Surrogate-model predictions

formula; method; remark; work of separation [J/m^2]
Na (110) on MnP-structured PtSi (210); ML-r2SCAN+rVV10; this method has passed no lab check, and failed one on pairs that react; 1.66
P4/mbm Hf3Ge2(100) on Ibam V6Si5(010); ML-r2SCAN+rVV10; -; 3.58
film of cubic GaAs (100) on tetragonal Cu2WS4 (001); ML-r2SCAN+rVV10; -; 0.5
film of cubic PtSn2 (110) on monoclinic V2O5 (001); ML-r2SCAN+rVV10; this method failed a lab check: work of separation; 0.68